Approximate values from a learned model for real and hypothetical materials (not simulated directly):

ML-r2SCAN+rVV10 gives the ML PdSe2/NiSi2(110) interface a unrelaxed work of separation of 1.46 J/m². ML-r²SCAN predicts that orthorhombic BaSeCl6 in Fdd2, no. 43 has an electronic permittivity of 3.60. ML-HSE06 predicts that Ca3Ni6As4P2 in Immm has a predicted band gap of 0.00 eV. ML-r2SCAN+rVV10 gives Sb(0001) on top of Co2Si(001) (remark: this method failed a lab check) a work of separation of 1.80 J/m². ML-r2SCAN+rVV10 predicts that TaB2(0001) on top of SrCO3(100) (remark: this method failed a lab check) has a work of separation of 1.11 J/m². ML-r2SCAN+rVV10 predicts that the (21-1) surface of monoclinic PdAuBi4 in P21/c, no. 14 has a surface energy of 0.71 J/m2. ML-r2SCAN+rVV10 gives melt-quenched amorphous Hf0.76Si0.24O1.06N0.62 (remark: a learned potential made the glass) a density of 8.36 g/cm³. ML-HSE06+SOC predicts that the CdS1−xTex (x = 0.25)/AlxGa1−xAs (x = 0.5625) heterojunction grown on GaAs(110) (remark: this method failed a lab check) has an electron barrier from the first layer into the second of 0.97 eV. an ML model of a dielectric-dependent hybrid+SOC predicts that the BaSnO3/KxNa1−xSbO3 (x = 0.5) heterojunction grown on PrScO3(001) (remark: this method failed a lab check) has an electron barrier from the first layer into the second of -1.49 eV. ML-r2SCAN+rVV10 predicts that melt-quenched amorphous Se47Sb44Te9 (remark: a learned potential made the glass) has a density of 5.38 g/cm³. ML-r²SCAN gives orthorhombic Y6Ge5 in Ibam, no. 72 a plasma frequency of 1.53 eV. ML-r²SCAN gives monoclinic CsRu2Al2 in P21/c, no. 14 a phonon-limited resistivity at 300 K of 81 μΩ cm. ML-r2SCAN+rVV10 with HSE06 band edges gives a Ru(10-10) contact to RbGeI3(110) (remark: this method failed a lab check) an electron barrier of 0.83 eV. ML-rev-vdW-DF2 predicts that orthorhombic NbCoTe3 in Pbca, no. 61 has an energy of formation of -0.31 eV/atom. ML-DD-RSH-CAM predicts that a H interstitial (H_i) in rhombohedral ZnTiO3 in R-3, no. 148 (remark: further charges may be stable) has a transition level above valence band (+1/0) of 4.44 eV. ML-r²SCAN gives the (107) surface of Ga4Cd3 in I4/mmm a work function of 4.07 eV. ML-r²SCAN predicts that Ir3Sn2Ga in P-62m has a shear modulus of 73 GPa. ML-r²SCAN gives tetragonal HfZr2Pd2 in P4/mbm, no. 127 a shear modulus of 34.0 GPa. ML-r²SCAN predicts that a-Fe64Co15B11Ge10 (remark: a learned potential made the glass) has a density of 7.72 g/cm³. ML-r²SCAN predicts that the Cd impurity in W at T = 450 K has a free energy of segregation to grain boundaries of -1.47 eV. ML-r²SCAN gives orthorhombic Ni4H5 in Cmce, no. 64 a phonon-limited resistivity at 300 K of 11.6 μΩ cm. ML-r2SCAN+rVV10 gives orthorhombic Mg3Si3HgSe4S6 in Pna21, no. 33 (temperature: 300) a mean lattice thermal conductivity with one isotope of each element at 300 K by the Boltzmann equation in r2SCAN of 0.96 W/(m K). ML-r2SCAN+rVV10 gives SrYAgTe2Se in Cmcm (at 300 K) an isotopically pure lattice thermal conductivity of 1.51 W/(m K). ML-PBEsol+U gives orthorhombic Ba8CaCdSc2Ru2Mo2O24 in Pmm2, no. 25 an electronic permittivity of 6.43. ML-HSE06 gives the (111) surface of monoclinic LaSmSiO5 in C2/c, no. 15 (from the bulk band edges) (remark: 4f levels left out) an ionization energy of 6.79 eV. ML-r2SCAN+rVV10 with HSE06 band edges gives K(110) on top of Ti-terminated CaTiO3(010) an electron barrier of -0.10 eV. ML-r²SCAN predicts that a neutral Mg vacancy (V_Mg) in orthorhombic MgTeO4 in Cmcm, no. 63 (Mg-rich limit) has a defect formation energy of 9.85 eV. ML-r2SCAN+rVV10 gives P6222 NbSi2(0001) on Fd-3m HfW2(111), fit 3 (remark: this method failed a lab check) a work of separation of 5.53 J/m². ML-r²SCAN predicts that YSbO4 in P21/c has a mean electron mass of 0.49 m_e. ML-r2SCAN+rVV10 predicts that Ti6In5CrP6 in Amm2 has a shear modulus of 59 GPa. ML-r²SCAN predicts that hexagonal Cs2ReH9 in P-62m, no. 189 has a hole mass of 10.8 m_e. ML-HSE06+SOC predicts that the HgxCd1−xS (x = 0.625)/InAs1−xPx (x = 0.3125) heterojunction grown on InP(001) (remark: this method failed a lab check) has an electron barrier from the first layer into the second of 0.45 eV.